Machine-learning estimates, not calculations

formula; symmetry; system; method; remark; result
wurtzite GaN; -; nearest-neighbour configuration of the S-on-N substitution and an extra Cl atom between lattice sites; estimated HSE06; shallow levels aren't counted; +2/+1 charge-state transition energy above the VBM 1.82 eV
monoclinic ZrO2; P21/c; substitutional P on the Zr site with Ga substituting for O as its nearest neighbour; ML-estimated HSE06; shallow levels aren't counted; (+2/+1) level measured from the valence band maximum 2.93 eV
BN; F-43m; single C atom replacing B adjacent to the W-on-B substitution; estimated HSE06; shallow levels aren't counted; transition level above valence band (+3/+2) 1.72 eV
zinc-blende GaP; F-43m; extra, interstitial sodium atom beside an extra, interstitial fluorine atom; estimated HSE06; shallow levels aren't counted; transition level above valence band (+2/0) 0.05 eV